amorphous Si0.71Zr0.22Ta0.07O2.04 was studied in ML-r2SCAN+rVV10 (remark: a learned potential made the glass), where its formation energy E_f equals -3.10 eV/atom.
Ba2SiSb4 in Cm was studied in ML-r2SCAN, where its bulk elastic modulus equals 31.7 GPa.
largely disordered AlRe deposited on HfO2 was studied in ML-r2SCAN (remark: a learned potential made the glass; this method failed a lab check), where its WF_eff equals 3.82 eV.
amorphous Lu0.41Bi0.27Pb0.21Ti0.11O1.45 was studied in ML-r2SCAN+rVV10 (remark: a learned potential made the glass), where its ρ equals 8.32 g/cc.
Within ML-r2SCAN, a neutral N vacancy in NiHf5N6 in C2/m (N-rich) is found to have an E_f of 3.23 eV.
Within ML-r2SCAN, the diamond(111)/Ti3SiC2 interface is found to have an interface energy E_int of 0.71 J m⁻².
the bixbyite-structured Sc2O3(110)/CuAu(101) interface was studied in ML-r2SCAN+rVV10 (remark: this method failed a lab check), where its ideal work of separation equals 1.01 J m⁻².
Within ML-r2SCAN, HGaO2 in Cc, no. 9 is found to have an enthalpy of formation of -1.65 eV/atom.
Within ML-r2SCAN with HSE06 band edges, the GaN(000-1)/Ca5Sb3 interface (remark: this method failed a lab check) is found to have a Schottky barrier to the conduction band of 0.81 eV.
Within ML-r2SCAN, largely disordered Nb3Ru deposited on Al2O3, with 2 O/nm² at the interface (remark: a learned potential made the glass) is found to have an unrelaxed W_sep of 2.80 J m⁻².
amorphous In0.57Ga0.22Si0.21O1.6 was studied in ML-r2SCAN+rVV10 (remark: a learned potential made the glass), where its ρ equals 5.58 g/cc.
amorphous Si0.44Se0.37Sn0.19 was studied in ML-r2SCAN with HSE06's shift (remark: a learned potential made the glass; this method failed a lab check), where its estimated Tauc band gap equals 1.05 eV.